Estimated by a model fitted to DFT

According to ML-predicted r²SCAN+rVV10, R-3 SbI3(10-11) on Fm-3m CaO(100) has a separation work of 0.31 J/m^2.
According to ML-predicted r²SCAN+rVV10, MgPd(100) grown on holmium(10-10) has a separation work of 3.4 J/m^2.
At the ML-predicted r²SCAN+rVV10 level, NbRh3(100) grown on hafnium(0001) shows a separation work of 5.93 J/m^2.
At the ML-predicted r²SCAN+rVV10 level, Cmcm ZrSi(001) on Pmc21 AlGaN2(010) [wurtzite (10-10)] (remark: this method failed a lab check: work of separation) shows a separation work of 2.79 J/m^2.
According to ML-predicted r²SCAN+rVV10, germanium nitride (10-10) grown on calcium hydride chloride (001) has a separation work of 0.34 J/m^2.
At the ML-predicted r²SCAN+rVV10 level, pentatitanium trisilicide (10-10) grown on lead selenide (110) (remark: this method failed a lab check: work of separation) shows a separation work of 2.19 J/m^2.
At the ML-predicted r²SCAN+rVV10 level, silver subfluoride (01-11) grown on LaRh(010) shows a separation work of 2.28 J/m^2.
At the ML-predicted r²SCAN+rVV10 level, zinc oxide (10-10) grown on zinc silicon nitride (010) shows a separation work of 1.97 J/m^2.
According to ML-predicted r²SCAN+rVV10, potassium magnesium fluoride (110) grown on lanthanum copper oxysulfide (102) has a separation work of 0.92 J/m^2.
According to ML-predicted r²SCAN+rVV10, I4/mmm TiAl3(101) on I4/m Ti5Te4(110) has a separation work of 1.6 J/m^2.
According to ML-predicted r²SCAN+rVV10, YRh2(100) grown on ditantalum boride (001) has a separation work of 4.45 J/m^2.
At the ML-predicted r²SCAN+rVV10 level, lead selenide (100) grown on potassium tetrachloropalladate(II) (001) shows a separation work of 0.21 J/m^2.
According to ML-predicted r²SCAN+rVV10, zirconium monogermanide (001) grown on β-W(110) has a separation work of 4.09 J/m^2.
According to ML-predicted r²SCAN+rVV10, TmTl(111) grown on praseodymium nitride (100) (remark: this method failed a lab check: work of separation) has a separation work of 1.38 J/m^2.
According to ML-predicted r²SCAN+rVV10, P42/mnm IrO2(100) on R-3 ZnSnF6(01-12) (remark: this method failed a lab check: work of separation) has a separation work of 1.27 J/m^2.
According to ML-predicted r²SCAN+rVV10, Zr(0001) on ZrC(001) (rock salt structure) (remark: this method has passed no lab check, and failed one on pairs that react) has an ideal work of separation (W_sep) of 3.04 J/m^2.